Surrogate-model predictions

Calculations on a Fe_Al substitution next to a Fe_Al substitution in sapphire (Al2O3) with surrogate HSE06 yield a binding energy (positive if they attract) (Fe_Al(-1) + Fe_Al(0) → Fe_Al–Fe_Al(-1)) of 0.39 eV. Calculations on Cr_i in charge state +1 in α-quartz SiO2 with ML-predicted HSE06 yield a hopping barrier for long-range diffusion of 0.33 eV. Calculations on a Li atom occupying a Zn site next to P in place of one Zn atom in wurtzite ZnO with ML-estimated HSE06 yield a neutral-state association energy of 3.14 eV. Calculations on the B_Ga-Mo_Ga pair in wurtzite GaN with ML-predicted HSE06 (remark: shallow levels aren't counted) yield a CBM-referenced depth of ε(+2/+1) of 1.64 eV. Calculations on N on O's site next to Re on Hf's site in monoclinic HfO2 [P21/c] with ML-HSE06 (remark: shallow levels aren't counted) yield a +7/+6 ionization level above the VBM of 0.59 eV. Calculations on Au_int(+1) in zinc-blende CdTe with surrogate HSE06 yield a migration barrier of 0.5 eV. With surrogate HSE06, we obtain for the first-neighbour pair formed by S on the N sublattice and substitutional Ag on the Si site in β-Si3N4 an energy released by the reaction Ag_Si(-2) + S_N(+1) → Ag_Si–S_N(-1) of 2.32 eV. With surrogate HSE06, we obtain for a Ge_Ga substitution paired with an extra, interstitial Cl atom in monoclinic Ga2O3 (remark: shallow levels aren't counted) a ε(+1/0) referenced to the valence band edge of 3.06 eV. Calculations on P occupying one Al site adjacent to Be at a site normally held by Al in wurtzite AlN [P63mc] with ML-predicted HSE06 yield a binding energy (positive if they attract) (Be_Al(-1) + P_Al(-2) → Be_Al–P_Al(-3)) of -0.59 eV. With surrogate HSE06, we obtain for Se_O bound to a nearest-neighbour O vacancy, q = 0 in GeO2 [P3121] (α-quartz) an energy barrier for diffusion (excluding formation) of 3.76 eV. Calculations on interstitial Au in the -1 charge state in anatase TiO2 with ML-r2SCAN yield a migration barrier of 1.06 eV. With ML-predicted HSE06, we obtain for the Cd_C-Mn_i complex in C [Fd-3m] an energy gain upon Cd_C(0) + Mn_i(+1) → Cd_C–Mn_i(+1) of 4.53 eV. With ML-HSE06, we obtain for a complex of vanadium at an interstitial site and Ga-site Na in GaAs (remark: shallow levels aren't counted) a (+1/0) CTL above the VBM of 0.09 eV. With surrogate HSE06, we obtain for Ti on the C sublattice as a nearest neighbour of As on the Si sublattice in 4H-SiC a binding energy (positive if they attract) (As_Si(+1) + Ti_C(0) → As_Si–Ti_C(+1)) of 0.68 eV. With estimated r2SCAN, we obtain for As_O + V_O complex in charge state +1 in bixbyite Y2O3 a hopping barrier for long-range diffusion of 2.22 eV. Calculations on Nb substituting for In directly beside an interstitial Ni atom in cubic In2O3 with estimated HSE06 yield a binding energy associated with Nb_In(+2) + Ni_i(+2) → Nb_In–Ni_i(+4) of -1.42 eV. Calculations on Hf substituting for In next to N on the P sublattice in zinc-blende InP with ML-predicted HSE06 yield a binding energy (positive if they attract) (between neutral defects) of 0.05 eV. With estimated r2SCAN, we obtain for Si_Ge bound to a nearest-neighbour Ge vacancy with charge +2 in Ge (diamond-cubic) a migration energy of 1.4 eV. Calculations on the Sn_Ge-V_Si pair in SiGe, ordered as zinc blende (the real alloy is random) with ML-predicted HSE06 yield a pair binding energy (Sn_Ge(0) + v_Si(-1) → Sn_Ge–v_Si(-1)) of 0.71 eV. Calculations on the Ag_Si-As_Si complex in silicon with ML-estimated HSE06 yield a binding energy (positive if they attract) (Ag_Si(-2) + As_Si(+1) → Ag_Si–As_Si(-1)) of 1.35 eV. With ML-predicted HSE06, we obtain for a complex of zinc in place of one zirconium atom and a beryllium atom at an interstitial site in baddeleyite (ZrO2) (remark: shallow levels aren't counted) a ε(+2/0) − E_V of 0.69 eV. Calculations on zirconium at a silicon site beside yttrium substituting for silicon in orthorhombic Si2N2O with ML-HSE06 yield a binding energy evaluated at the conduction band's bottom of -0.93 eV. With estimated HSE06, we obtain for Y on B's site next to interstitial Ni in hexagonal BN a fixed-charge binding energy (q = 0) of 1.09 eV. With estimated r2SCAN, we obtain for the -1 state of W_Zn + V_Zn complex in zinc-blende ZnSe a migration barrier of 1.82 eV. Calculations on the -2 state of C substituting Te and migrating via a Te vacancy in zinc-blende ZnTe with ML-r2SCAN yield a migration enthalpy of 2.19 eV. With surrogate HSE06, we obtain for an empty S lattice site immediately neighbouring Zn at a site normally held by Mo in 2H-MoS2 (remark: shallow levels aren't counted) a ε(-2/-3) above the valence band maximum of 1.27 eV. With surrogate r2SCAN, we obtain for mobile interstitial Au with charge +3 in MgO (rock-salt) a long-range migration barrier of 1.46 eV. Calculations on Zr substituting for La next to a Ni_i interstitial in hexagonal La2O3 with ML-HSE06 (remark: shallow levels aren't counted) yield a transition level above valence band (-2/-3) of 5.17 eV. With surrogate HSE06, we obtain for the 1NN complex of substitutional Zn on the Cu site with an extra C atom between lattice sites in Cu2O [Pn-3m] a fixed-charge binding energy (q = 0) of 1.31 eV. With estimated HSE06, we obtain for C on Be's site next to Sb on Be's site in wurtzite BeO (remark: shallow levels aren't counted) an energy of the +5/+3 transition above the valence band top of 1.94 eV. With estimated HSE06, we obtain for a Cl atom occupying an O site next to Sn on the Hf site in hafnon, HfSiO4 a pair binding energy (Cl_O(+1) + Sn_Hf(0) → Cl_O–Sn_Hf(+1)) of 0.38 eV. With ML-estimated HSE06, we obtain for a complex of Zn at a Hf site and a V_O vacancy in HfZrO4 [Pc] (an ordered alloy) a pair binding energy at total charge +2 of 1.38 eV.